Estimated by a model fitted to DFT

[estimated r²SCAN+rVV10] cubic Ir₃Ge₇(110) on top of cubic Mg₂Si(110) (remark: this method failed a lab check: work of separation): separation work = 1.84 J/m2
[estimated r²SCAN+rVV10] D0a Cu₃Al(001) on top of tetragonal NbAs(001): separation work = 3.78 J/m2